ML estimates for known or invented materials (not simulated directly):

[an ML model of a learned potential] a-Mg0.87Sr0.13OxNy (N/(N+O) = 0.26): volumetric mass density = 3.19 g/cm3
[ML-r2SCAN+rVV10, quasi-harmonic to first order] Nb3Ni5Sb5 [C2]: r2SCAN-calculated average linear thermal expansivity at T = 300 K = 7.9 ppm/°C
[ML-r2SCAN+rVV10 with HSE06 band edges] HgMg2Te3 [Cc, #9], Pd on the Hg site (remark: further charges may be stable): acceptor ionization energy (-/0) = 1.13 eV
[ML-r2SCAN] a-Al18Ca52N30 (remark: a learned potential made the glass; the modulus is about 15% above a fully relaxed glass's): Young's modulus (Y) = 45.2 GPa